Rough figures, taken from calculations and perturbed at random.

At the approximate r²SCAN level, the binding energy (positive if they attract) (Al_Zr(0) + Sr_Zr(0) → Al_Zr–Sr_Zr(0)) for an Al substitutional on Zr paired with a Sr substitutional on Zr (Al_Zr–Sr_Zr) in monoclinic ZrO2 (remark: the host may rearrange around Al_Zr–Sr_Zr(0); the host may rearrange around Sr_Zr(0)) is 1.01 eV.
Here the work of separation for the zirconium nitride (001)–chromium(110) interface is given by approximate r2SCAN+rVV10 as about 2.8 J/m².
Method: approximate r2SCAN+rVV10 with HSE06 band edges; property: hole barrier from the lower sheet into the upper; structure: a bilayer with MoSTe on top of MoTeSe (remark: this method failed a lab check: barrier for holes); value: -1.2 eV.
Next is the junction between AlAs0.3125Sb0.6875 and GaAs0.75Sb0.25, pseudomorphic on InP(001), where approximate HSE06 + spin-orbit coupling puts the hole barrier from the first layer into the second at about -0.22 eV.
Approximate HSE transition level above valence band (-1/-3) for a Ga substitutional on Zr paired with a Ge substitutional on Zr (Ga_Zr–Ge_Zr) in monoclinic ZrO2: about 4.2 eV.
In the approximate HSE description of Al on Ga's site next to Li on Ga's site in wurtzite GaN (P63mc), the binding energy (positive if they attract) (between neutral defects) is 0.2 eV.
If you need the electron barrier from the first layer into the second for InP/Cd0.4375Mg0.5625Se on InP(110) (remark: this method failed a lab check: barrier for electrons), approximate HSE06 + spin-orbit coupling gives about 0.26 eV.
The entry for a Be substitutional on Ga paired with a Be substitutional on Ga (Be_Ga–Be_Ga) in wurtzite GaN (P63mc, No. 186) records the approximate HSE binding energy (positive if they attract) (between neutral defects) as 0.8 eV.
Entry for a Sc substitutional on Ga paired with the Ga vacancy (Sc_Ga–V_Ga) in wurtzite GaN (P63mc, No. 186) (remark: Sc_Ga–v_Ga can rearrange into a lower defect): approximate HSE binding energy (positive if they attract) (Fermi level at the valence band's top) = about 0.1 eV.
Here the binding energy (positive if they attract) (between neutral defects) for a C substitutional on As paired with a H interstitial defect (C_As–H_i) in cubic GaAs is given by approximate HSE as about 2.65 eV.
In the approximate r2SCAN+rVV10 with HSE06 band edges description of a bilayer with platinum diselenide on top of BiClTe (remark: this method failed a lab check: barrier for holes), the hole barrier from the lower sheet into the upper is about -0.23 eV.
The partition energy (inside In0.5Al0.5P less inside In0.5Ga0.5P) that approximate r²SCAN assigns to Cd_Al, Cd_Ga or Cd_In at the In0.5Al0.5P/In0.5Ga0.5P(001) interface (1.55×10¹⁴ per cm²) is 0.20 eV.
Modelling a C substitutional on O (C_O) in ordered Hf0.5Zr0.5O2 (Pc, No. 7, an ordered alloy) with approximate PBE0, one finds that the metastable transition level above valence band (+1/0) is 3.3 eV.
We consider the Σ11(113) boundary of rhodium with O solute in interstice 1, for which the approximate r2SCAN (VASP, on a learned potential's structure, coarse mesh) segregation energy per defect is -1.11 eV.
The predicted conduction offset (film less substrate) for P-3m1 lanthanum oxysulfide (01-11) with a F-43m gallium phosphide (110) overlayer, using approximate r2SCAN+rVV10 with HSE06 band edges, is -0.6 eV.
System: Ge in place of Al, Ga or In at the interface of In0.5Al0.5As on In0.5Ga0.5As(001) (0.72×10¹⁴ per cm²); functional: approximate r²SCAN; segregation energy (from the interior of In0.5Al0.5As): about -0.14 eV.
